The following values are all machine-learning estimates of the named functional's results, rather than calculations or measurements. Some random noise has been added.

If estimated hybrid DFT (HSE06) is used for a Ni–H defect pair (Ni_{La}–Hᵢ) in hexagonal La₂O₃, the resulting binding energy (> 0 is attractive) for neutral defects is 2.1 eV.
For the binding energy Eb (isolated defects minus complex) for neutral pair from neutral constituents for a Se atom occupying a N lattice site complexed with a P atom occupying a B lattice site (Se_N–P_B) in hexagonal BN, the estimated hybrid DFT (HSE06) value is 2.13 eV.
The estimated hybrid DFT (HSE06) number for the binding energy of the complex for neutral pair from neutral constituents (> 0 is attractive) of the Zr interstitial complexed with the vanadium interstitial in monoclinic HfO$_2$ (P2$_1$/c) is -0.2 eV.
The binding energy (positive if they attract) (between neutral defects) obtained with estimated hybrid DFT (HSE06) for Re on Si's site next to interstitial Pd in 4H-SiC (P63mc) is 3.1 eV.
For a niobium interstitial defect paired with substitutional silicon on the oxygen site in beta-gallium oxide, the E_b for neutral defects (positive if bound) at the estimated hybrid DFT (HSE06) level of theory is 2.2 eV.
The binding energy of the complex (neutral defects, positive = bound) that estimated hybrid DFT (HSE06) assigns to F on S's site next to Se on S's site in zinc-blende ZnS (F-43m) is 0.69 eV.
Question: For an added Co atom on top of the layer immediately neighbouring one Ti atom adsorbed on the sheet in 1L MoSe2, what is the pair binding energy (energy of the isolated neutral defects minus that of the neutral pair) in estimated hybrid DFT (HSE06)? Answer: about 2.37 eV.
The estimated hybrid DFT (HSE06) value of the complex binding energy for neutral pair from neutral constituents (positive means attraction) for Ta on B's site next to interstitial N in BN (F-43m) is 3.6 eV.
In the estimated hybrid DFT (HSE06) description of a N interstitial defect adjacent to a Ni interstitial defect in fluorite ceric oxide, the binding energy (positive if they attract) (between neutral defects) is 2.5 eV.
This section concerns a complex of one Li atom adsorbed on the sheet and an extra C atom on the monolayer at nearest-neighbour separation in 1L MoS2 (remark: all defects neutral), whose binding energy in estimated hybrid DFT (HSE06) is 2.6 eV.
In the estimated hybrid DFT (HSE06) description of an interstitial Mo atom next to an interstitial vanadium atom in AlN, the binding energy (positive if they attract) (between neutral defects) is about 2.7 eV.
We report the estimated hybrid DFT (HSE06) binding energy (positive if they attract) (between neutral defects) for La on B's site next to Re on B's site in BN (F-43m) as about 0.38 eV.
Q: What is the estimated hybrid DFT (HSE06) pairing energy (positive = bound) for neutral pair from neutral constituents for nitrogen substituting for oxygen neighboring interstitial hydrogen in ferroelectric orthorhombic hafnium dioxide? A: 4.3 eV.
In estimated hybrid DFT (HSE06), the binding energy (positive if they attract) (between neutral defects) associated with P on O's site next to interstitial Fe in rutile GeO2 (P42/mnm) is 2.4 eV.
For a complex of gold at the lanthanum position and carbon at an interstitial site in rhombohedral perovskite lanthanum aluminium oxide, the estimated hybrid DFT (HSE06) binding energy (neutral defects, positive means attraction) is 3.8 eV.
In the case of the (Zn_i–Va_Te) defect complex in zinc-blende cadmium telluride (F-43m, no. 216), the complex binding energy (energy cost of separating the pair) for neutral pair from neutral constituents from estimated hybrid DFT (HSE06) is about 1.40 eV.
[estimated hybrid DFT (HSE06)] The pair binding energy for neutral defects (positive means attraction) for N on O's site next to Re on Mg's site in MgO (Fm-3m) is 4.7 eV.
